Surrogate-model predictions

Q: What does estimated HSE06 give for F on the O site paired with Li replacing a Sn atom in rutile SnO2 (P42/mnm)?
A: The charge-conserving binding energy for F_O(+1) + Li_Sn(-1) → F_O–Li_Sn(0) is 1.44 eV.

Q: What does ML-HSE06 give for the +2 state of Ag in interstitial configuration in Si (diamond-cubic)?
A: The migration energy is 0.58 eV.